Surrogate-model predictions

ML-estimated HSE06 run on rutile SnO2 (space group P42/mnm), I on O's site next to interstitial H finished: binding energy (Fermi energy at mid-gap, > 0 is attractive) = -0.22 eV
estimated HSE06 run on polar orthorhombic HfO₂ (space group Pca2₁, orthorhombic), B atom occupying a Hf lattice site complexed with a Cd atom occupying a Hf lattice site (remark: shallow levels aren't counted) finished: transition level ε(-/0) measured from the VBM = 1.14 eV